Predictions of a model fitted to DFT for materials that may not exist (not calculations).

[ML-r²SCAN] a-(SiO2)0.602(Ta2O5)0.205(MgO)0.145(TiO2)0.048 (remark: a learned potential made the glass): ΔEf = -2.94 eV atom⁻¹
[ML-r²SCAN] a-Si0.82Y0.1Ta0.08O1.327N0.442 (remark: a learned potential made the glass): ΔEf = -2.44 eV atom⁻¹
[ML-r²SCAN] amorphous S oxynitride with 40% N (remark: a learned potential made the glass): ΔEf = -1.31 eV atom⁻¹
[ML-r²SCAN] a-Si0.9Y0.1O0.975N0.65 (remark: a learned potential made the glass): ΔEf = -2.15 eV atom⁻¹